Estimates, from a fitted model

compound | ML-estimated a lattice parameter [angstroms]
rubidium magnesium aluminum fluoride RbMgAlF6 (space group Fd-3m, No. 227) 8.6
zirconium pyroarsenate (space group Pa-3, No. 205) 8.1
potassium scandium tungstate (space group P-3c1, No. 165) 6.26
bismuth sulfide Bi3S4 (space group R-3m, No. 166) 5.48
calcium manganese vanadium oxide CaMn2V2O8 (space group I41cd, No. 110) 9.0
YbP2 (space group P-3m1) 5.31
strontium calcium oxide Sr0.96Ca0.04O (space group Fm-3m, No. 225) 6.08
thallium zinc fluoride TlZnF3 (space group Pm-3m, No. 221) 4.17